Estimated by a model fitted to DFT

C2/c Cu6Sn5(001) grown on P42/n Zr3Si(100)
functional: estimated r2SCAN+rVV10
work of separation: 3 J/m²

R-3m KLaTe2(10-14) grown on Pnma SrCaGe(100)
functional: estimated r2SCAN+rVV10
work of separation: 0.64 J/m²

P63/mmc TlInS2(10-12) grown on Pnma MoO3(100)
functional: estimated r2SCAN+rVV10
work of separation: 0.32 J/m²

La(111)/Ta-terminated Ta2N(0001) (ε-Fe2N structure) interface
functional: estimated r2SCAN+rVV10
remark: this method has passed no lab check, and failed one on pairs that react
work of separation: 3.21 J/m²

P-3m1 Zr5Te6(10-10) grown on P-421c Pd4S(110)
functional: estimated r2SCAN+rVV10
work of separation: 2.7 J/m²

P4/mbm Nb3B2(100) grown on P63/mmc Mo2GaC(10-10)
functional: estimated r2SCAN+rVV10
work of separation: 3.77 J/m²

P6/mmm YCu5(11-21) grown on F-43m CdTe(110)
functional: estimated r2SCAN+rVV10
remark: this method failed a lab check: work of separation
work of separation: 1.39 J/m²

P63/mmc Ti2AlN(0001) grown on Immm K2PtS2(001)
functional: estimated r2SCAN+rVV10
remark: this method failed a lab check: work of separation
work of separation: 0.49 J/m²

P42/n Nb3Si(110) grown on F-43m ZnTe(110)
functional: estimated r2SCAN+rVV10
remark: this method failed a lab check: work of separation
work of separation: 2.21 J/m²

Cmcm NiB(010) grown on P63mc MoN(10-10)
functional: estimated r2SCAN+rVV10
work of separation: 3.02 J/m²

P63/mmc Zr(10-11) grown on F-43m InP(100)
functional: estimated r2SCAN+rVV10
remark: this method failed a lab check: work of separation
work of separation: 3.68 J/m²

Fm-3m LaTe(100) on P63/m PrBr3(11-20)
functional: estimated r2SCAN+rVV10
remark: this method failed a lab check: work of separation
work of separation: 0.48 J/m²

Pm-3n Nb3Ge(111) grown on Im-3m K(110)
functional: estimated r2SCAN+rVV10
work of separation: 0.86 J/m²

I4/mmm Pt2Si(101) grown on Fm-3m Ag(100)
functional: estimated r2SCAN+rVV10
work of separation: 2.29 J/m²

P-3m1 PtSe2(0001) grown on P-3m1 TiTe2(0001)
functional: estimated r2SCAN+rVV10
work of separation: 0.41 J/m²

P-3m1 Mg3Sb2(01-11) on R-3m RbErS2(0001)
functional: estimated r2SCAN+rVV10
work of separation: 0.24 J/m²

Fd-3m LaNi2(110) grown on Fm-3m Cu(110)
functional: estimated r2SCAN+rVV10
work of separation: 3.59 J/m²

Pm-3m Cu3Au(110) on P63/mmc Hf(10-10)
functional: estimated r2SCAN+rVV10
work of separation: 3.89 J/m²

Im-3m Nb(110) grown on P6422 TaSi2(10-10)
functional: estimated r2SCAN+rVV10
work of separation: 4.74 J/m²

P6/mmm AlB2(10-11) on Fd-3m ZnCr2O4(110)
functional: estimated r2SCAN+rVV10
remark: this method failed a lab check: work of separation
work of separation: 2.27 J/m²

Ta(110)/C(0001) (graphite structure) interface
functional: estimated r2SCAN+rVV10
remark: this method failed its lab check
work of separation: 1.18 J/m²

Fm-3m Cu(110) grown on R-3m RbErO2(0001)
functional: estimated r2SCAN+rVV10
remark: this method failed a lab check: work of separation
work of separation: 0.38 J/m²

P213 PdGa(110) grown on P63/mmc Ti(10-10)
functional: estimated r2SCAN+rVV10
work of separation: 3.83 J/m²

P4/mmm TiAlN2(001) [rock salt (100)] grown on Fddd SrN6(011)
functional: estimated r2SCAN+rVV10
remark: this method failed a lab check: work of separation
work of separation: 1.06 J/m²

P-4m2 CdZnTe2(001) [zincblende (100)] on I-4 ZnIn2Te4(100)
functional: estimated r2SCAN+rVV10
work of separation: 0.42 J/m²

P63mc CdSe(10-10) on R-3m RbSmS2(0001)
functional: estimated r2SCAN+rVV10
work of separation: 0.29 J/m²

P213 PtAl(110) grown on Pm-3m ScPt3(111)
functional: estimated r2SCAN+rVV10
work of separation: 3.32 J/m²

Pm-3m RuAl(100) on Fm-3m LaN(100)
functional: estimated r2SCAN+rVV10
remark: this method failed a lab check: work of separation
work of separation: 2.73 J/m²

I4/mcm V5Si3(100) grown on Pnma Rb2ZnCl4(011)
functional: estimated r2SCAN+rVV10
remark: this method failed a lab check: work of separation
work of separation: 0.91 J/m²

I41/amd Sn(110) grown on Cmcm Pd3Te2(110)
functional: estimated r2SCAN+rVV10
work of separation: 1.82 J/m²

Fm-3m BaO(100) grown on I4/mmm Sr2TiO4(110)
functional: estimated r2SCAN+rVV10
work of separation: 0.56 J/m²

P63/mmc CrSb(0001) grown on Pm-3n Nb3Te(111)
functional: estimated r2SCAN+rVV10
work of separation: 2.9 J/m²